| crystal | symmetry | method | estimated E_onset − E_g [eV] |
|---|---|---|---|
| BaSr3Se2O10 | Pc | ML-r²SCAN shifted to the HSE06 gap | 0.669 |
| Ba3Ca2Sn2N6 | C2/c | ML-r²SCAN shifted to the HSE06 gap | 0.215 |
| C7H8O3 | P-1 | ML-r²SCAN shifted to the HSE06 gap | 0.067 |
| WSi3Se8 | P-6m2 | ML-r²SCAN+rVV10 shifted to the HSE06 gap | 0.396 |
| C5H4NiN2O5 | P2_1 | ML-r²SCAN+rVV10 shifted to the HSE06 gap | 0.084 |
| Na2Ga2GeSe6 | Fdd2 | ML-r²SCAN+rVV10 shifted to the HSE06 gap | 0.135 |
| Mg2Zn3B10C10 | P-1 | ML-r²SCAN shifted to the HSE06 gap | 0.422 |
| nickel(II) antimonate | P-31m | ML-r²SCAN+U shifted to the HSE06 gap | 0.455 |
| C11H16ClOsO3 | P-1 | ML-r²SCAN+rVV10 shifted to the HSE06 gap | 0.045 |
| NaYTa4O12 | P21/c | ML-r²SCAN shifted to the HSE06 gap | 0.184 |
| CeTl2Cu2IrBr12 | R3m | ML-r²SCAN+rVV10 shifted to the HSE06 gap | 0.061 |
| Al2AsO5 | C2/c | ML-r²SCAN+U shifted to the HSE06 gap | 0.192 |